Predictions of a model fitted to DFT for real and hypothetical materials:

crystal  symmetry  method  spin-splitting coefficient αVB [eV Å]
Ge₂S₆Sn  #15  ML-r²SCAN+SOC  0.0000
BrI₂Rh  #12  ML-r²SCAN+SOC  0.0000
Ge₂O₉Sr₃Ti  #164  ML-r²SCAN+SOC  0.0000
C₇H₄ClFO  #14  ML-r²SCAN+SOC  0.0000
MoO₂Cl₂·H₂O  #31  ML-r²SCAN+SOC  0.0941
Cd3(SO3)2Cl2  C2/m  ML-r²SCAN+SOC  0.0000
AgGd₂O₉TlV₂  #156  ML-r²SCAN+SOC  0.1114
LaMo₂O₈Rb  #164  ML-r²SCAN+SOC  0.0000
Cs3InBiAs  Ima2  ML-r²SCAN+SOC  0.4028
As₂Ca₄O  #139  ML-r²SCAN+SOC  0.0000
TlAl(CO3)2  C2/c  ML-r²SCAN+SOC  0.0000
Rb2KZn2F7  I4/mmm  ML-r²SCAN+SOC  0.0000
C12H12In2O5S  P-1  ML-r²SCAN+SOC  0.0000
BiYS3  P-1  ML-r²SCAN+SOC  0.0000
C12H12N2O5S  P-1  ML-r²SCAN+SOC  0.0000
Ag₅F₁₈Li₂ScTi₂  #148  ML-r²SCAN+SOC  0.0000
H₁₇In₁₀N₇O₂  #2  ML-r²SCAN+SOC  0.0000
Ba2Gd2Si4O13  C2/c  ML-r²SCAN+SOC  0.0000
Tl3LaY2Te6  C2/m  ML-r²SCAN+SOC  0.0000
Cs₂F₄Sr  #139  ML-r²SCAN+SOC  0.0000
CdCs₂I₆Pb  #225  ML-r²SCAN+SOC  0.0000
C₁₃H₁₃FO₄Se  #2  ML-r²SCAN+SOC  0.0000
NaO₉PtRaSe₂Tl₃  #12  ML-r²SCAN+SOC  0.0000
LaMgN₃Ti  #62  ML-r²SCAN+SOC  0.0000
C₁₄H₁₄ClN₃O₂  #4  ML-r²SCAN+SOC  0.0517
Fr2PoBr6  P3  ML-r²SCAN+SOC  0.1899
C₁₈H₁₆N₄Pt  #15  ML-r²SCAN+SOC  0.0000
LiNaC2  Pnma  ML-r²SCAN+SOC  0.0000
CaCrO₆Sr₂  #225  ML-r²SCAN+SOC  0.0000
Ge₂O₇SrZr  #5  ML-r²SCAN+SOC  0.0821
WO3(N2O4)  P-1  ML-r²SCAN+SOC  0.0000
AsBaCuS₃  #11  ML-r²SCAN+SOC  0.0000